crystal; space group; case; theory; remark; result
Cmc21 Mg2AsN3(100) covered by Cmc21 MoP2(010); -; -; ML-r2SCAN+rVV10 with HSE06 band edges; this method failed a lab check; Schottky barrier to the conduction band 2.2 eV
Mo1 Rb4 S5; P21; -; ML-r2SCAN; -; formation energy -1.1 eV per atom
Cs6 O1 Te1; P21/m; -; ML-r2SCAN+rVV10; -; bulk elastic modulus 8 GPa
melt-quenched amorphous Si0.68Y0.32O0.92N0.613; -; -; ML-r2SCAN; a learned potential made the glass; formation energy E_f -2.4 eV per atom
amorphous La53Mo47 oxide; -; -; ML-r2SCAN+rVV10; a learned potential made the glass; ΔEf -3.1 eV per atom
O6 Pt2 Zr1; P42/mnm; substitutional copper on the platinum site (Cu_Pt); an ML model of the study of a defect (r2SCAN, against HSE06's band edges); further charges may be stable; defect formation energy for a midgap Fermi level, minimized over the allowed atomic chemical potentials 1.2 eV
Lu1 O3 Y1; Ibca; -; ML-r2SCAN; -; r2SCAN-BTE orientationally averaged lattice thermal conductivity at room temperature in the isotopically pure limit 10 W/m·K
Be4 Cu2 Mg5 Sr6; Pmmn; -; ML-r2SCAN; -; estimated band gap 0.0 eV